a-Ga0.5Zr0.5S1.5N0.17/GaN insulator-semiconductor interface by ML-r²SCAN with hybrid band edges (remark: a learned potential made the glass; this method failed a lab check) -> electron barrier 0.90 eV
a-In0.9Zr0.1O1.13N0.28/GaN insulator-semiconductor interface by ML-r²SCAN with hybrid band edges (remark: a learned potential made the glass; this method failed a lab check) -> electron barrier -1.42 eV
amorphous La0.6Zr0.4O1.7 on GaN by ML-r²SCAN with hybrid band edges (remark: a learned potential made the glass; this method failed a lab check) -> electron barrier 1.72 eV
a-Hf0.9Zr0.1O2/4H-SiC insulator-semiconductor interface by ML-r²SCAN with hybrid band edges (remark: a learned potential made the glass; this method failed a lab check) -> electron barrier 0.82 eV
a-Ti0.7Mg0.3O1.7/SiGe insulator-semiconductor interface by ML-r²SCAN with hybrid band edges (remark: a learned potential made the glass; this method failed a lab check) -> electron barrier 0.81 eV
amorphous Ga0.7Al0.3O1.09N0.27 on 4H-SiC by ML-r²SCAN with hybrid band edges (remark: a learned potential made the glass; this method failed a lab check) -> electron barrier -0.77 eV
a-In2Zn2O5/4H-SiC insulator-semiconductor interface by ML-r²SCAN with hybrid band edges (remark: a learned potential made the glass; this method failed a lab check) -> electron barrier -1.85 eV
a-Ho0.8Hf0.2O1.6/GaN insulator-semiconductor interface by ML-r²SCAN with hybrid band edges (remark: a learned potential made the glass; this method failed a lab check; 4f levels left out) -> electron barrier 1.46 eV
a-Ru0.6Al0.4O1.8/GaN insulator-semiconductor interface by ML-r²SCAN with hybrid band edges (remark: a learned potential made the glass; this method failed a lab check) -> electron barrier 0.77 eV
a-Sc0.8Ta0.2O1.7/4H-SiC insulator-semiconductor interface by ML-r²SCAN with hybrid band edges (remark: a learned potential made the glass; this method failed a lab check) -> electron barrier 0.50 eV
amorphous La0.9Al0.1O1.5 on Ge by ML-r²SCAN with hybrid band edges (remark: a learned potential made the glass; this method failed a lab check) -> electron barrier 2.85 eV
a-TiO0.8N0.8/4H-SiC insulator-semiconductor interface by ML-r²SCAN with hybrid band edges (remark: a learned potential made the glass; this method failed a lab check) -> electron barrier -0.87 eV
a-Zr0.6Si0.4O1.22N0.52/GaN insulator-semiconductor interface by ML-r²SCAN with hybrid band edges (remark: a learned potential made the glass; this method failed a lab check) -> electron barrier 1.43 eV
amorphous Ga2Ti2O7 on Si by ML-r²SCAN with hybrid band edges (remark: a learned potential made the glass; this method failed a lab check) -> electron barrier 0.34 eV
amorphous Si0.9Ca0.1O1.9 on SiGe3 by ML-r²SCAN with hybrid band edges (remark: a learned potential made the glass; this method failed a lab check) -> electron barrier 3.66 eV
amorphous Zn0.7La0.3O1.15 on monolayer WS2 by ML-r²SCAN with hybrid band edges (remark: a learned potential made the glass; this method failed a lab check) -> electron barrier 1.48 eV
a-Er0.7Sn0.3O1.2N0.3/GaN insulator-semiconductor interface by ML-r²SCAN with hybrid band edges (remark: a learned potential made the glass; this method failed a lab check; 4f levels left out) -> electron barrier 0.14 eV
a-Sc0.7Sr0.3O1.35/Si3Ge insulator-semiconductor interface by ML-r²SCAN with hybrid band edges (remark: a learned potential made the glass; this method failed a lab check) -> electron barrier 1.90 eV
a-Ga0.6Al0.4O1.5/WS2 monolayer insulator-semiconductor interface by ML-r²SCAN with hybrid band edges (remark: a learned potential made the glass; this method failed a lab check) -> electron barrier 0.35 eV
amorphous Ti2Y2O7 on GaN by ML-r²SCAN with hybrid band edges (remark: a learned potential made the glass; this method failed a lab check) -> electron barrier 1.06 eV
amorphous Si0.8P0.2O1.38N0.35 on GaN by ML-r²SCAN with hybrid band edges (remark: a learned potential made the glass; this method failed a lab check) -> electron barrier 3.77 eV
a-Tm0.9Si0.1O1.55/InGaAs2 insulator-semiconductor interface by ML-r²SCAN with hybrid band edges (remark: a learned potential made the glass; this method failed a lab check; 4f levels left out) -> electron barrier 2.85 eV
a-Ge0.9Ho0.1O1.95/Si3Ge insulator-semiconductor interface by ML-r²SCAN with hybrid band edges (remark: a learned potential made the glass; this method failed a lab check; 4f levels left out) -> electron barrier 0.75 eV
a-Ti0.6Zr0.4O1.71N0.19/SiGe insulator-semiconductor interface by ML-r²SCAN with hybrid band edges (remark: a learned potential made the glass; this method failed a lab check) -> electron barrier 0.56 eV
a-Al0.7Hf0.3O0.66N0.66/4H-SiC insulator-semiconductor interface by ML-r²SCAN with hybrid band edges (remark: a learned potential made the glass; this method failed a lab check) -> electron barrier 0.37 eV
a-Si0.9Mg0.1O1.9/3C-SiC insulator-semiconductor interface by ML-r²SCAN with hybrid band edges (remark: a learned potential made the glass; this method failed a lab check) -> electron barrier 3.65 eV
amorphous Y2O3 on GaN by ML-r²SCAN with hybrid band edges (remark: a learned potential made the glass; this method failed a lab check) -> electron barrier 1.30 eV
amorphous Ti1O1.71N0.19 on Si by ML-r²SCAN with hybrid band edges (remark: a learned potential made the glass; this method failed a lab check) -> electron barrier -0.06 eV
a-AlYO3/WS2 monolayer insulator-semiconductor interface by ML-r²SCAN with hybrid band edges (remark: a learned potential made the glass; this method failed a lab check) -> electron barrier 2.73 eV
amorphous Ge0.5Nb0.5O1.93N0.21 on Si by ML-r²SCAN with hybrid band edges (remark: a learned potential made the glass; this method failed a lab check) -> electron barrier 0.49 eV
a-Hf2Ta2O9/MoS2 monolayer insulator-semiconductor interface by ML-r²SCAN with hybrid band edges (remark: a learned potential made the glass; this method failed a lab check) -> electron barrier 1.59 eV
a-Al0.8Si0.2N1.07/WS2 monolayer insulator-semiconductor interface by ML-r²SCAN with hybrid band edges (remark: a learned potential made the glass; this method failed a lab check) -> electron barrier 1.18 eV